Estimated by a model fitted to DFT

compound  theory  remark  work of separation W_sep [J/m²]
I4/mmm Pt2Si(112)/Fm-3m GeTe(100)  ML-r²SCAN+rVV10  this method failed a lab check: work of separation  1.38
Pm-3m Ba3SnO(100)/P6/mmm NdGa2(10-11)  ML-r²SCAN+rVV10  -  1.47
Cmcm SnSe(111)/Pnnm InS(010)  ML-r²SCAN+rVV10  -  0.96
P6_3/mmc CuS(0001)/Pm-3n V3Si(111)  ML-r²SCAN+rVV10  -  4.28